A machine-learned model estimated all of the following values to approximate the stated functional; they are not calculations or measurements. Some random noise has been added.

With the ML-HSE06 functional, the pair stabilization energy (energy saved by combining two neutral defects into a neutral complex) for a defect pair in θ-Al2O3 with a single Ni atom replacing Al next to an extra Mn atom between lattice sites works out to about 3.91 eV.
The predicted pair binding strength (energy by which the neutral pair lies below its separate neutral constituents) for a defect pair in ZrO2 (P21/c) with substitutional In on the Zr site next to one Cl atom in an interstitial position, using ML-HSE06, is 0.2 eV.
The value we adopt for the ML-HSE06 neutral-state binding energy of Mn at a site normally held by Ga with the Pd-on-Ga substitution as its nearest neighbour in β-Ga2O3 is 0.55 eV.
As for a pair of adjacent defects in SrTiO3 (I4/mcm) comprising substitutional Sc on the Ti site and the V_Sr defect (remark: all defects neutral), the defect-defect binding energy with ML-HSE06 comes out at about -0.67 eV.
The ML-HSE06 data give the neutral-state binding energy for the 1NN complex of P on the O sublattice with an extra Li atom between lattice sites in Cu2O (Pn-3m) as about 1.28 eV.
ML-HSE06 predicts the pair dissociation energy (energy needed to split the neutral pair into isolated neutral defects) for one Cu atom in place of a host W atom with the Ru adatom as its nearest neighbour in monolayer WS2 to be 4.3 eV.
The ML-HSE06 prediction for the binding energy (cost of moving the two defects far apart, all species neutral) of the 1NN complex of Si substituting for Te with the V_Te defect in zinc-blende ZnTe is 2.3 eV.
In this work, the pair stabilization energy (energy saved by combining two neutral defects into a neutral complex) for HfZrO4 with interstitial Zr sitting right next to Na occupying one Zr site at the ML-HSE06 level is about 9.8 eV.
With the ML-HSE06 functional, the binding energy (drop in energy from two distant neutral defects to one neutral pair) for a single Fe interstitial as a nearest neighbour of Fe at an interstitial site in quartz-type GeO2 works out to 1.49 eV.
Modelling the nearest-neighbour configuration of the Cu interstitial and a single Cu atom replacing Zn in ZnSe (F-43m) with ML-HSE06, one finds that the defect binding energy (pair and separate parts all uncharged, positive means bound) is about 2.18 eV.
Q: What is the ML-HSE06 binding energy for the nearest-neighbour pair of substitutional Bi on the O site and a single Zn interstitial in ZrO2 (remark: all defects neutral)? A: about 2.1 eV.
In ML-HSE06, the defect-pair binding energy (all species neutral, positive for attraction) associated with a complex of a single Ti interstitial and P at a site normally held by Si at nearest-neighbour separation in 3C-SiC is 1.0 eV.
The ML-HSE06 pair binding energy for a single Sb atom replacing S adjacent to an added Na atom on top of the layer in monolayer WS2 (remark: all defects neutral) is 1.80 eV.
Going by ML-HSE06, the pair binding strength (energy by which the neutral pair lies below its separate neutral constituents) for the Ba_Ce substitutional defect next to the O vacancy in fluorite CeO2 should be about 2.8 eV.
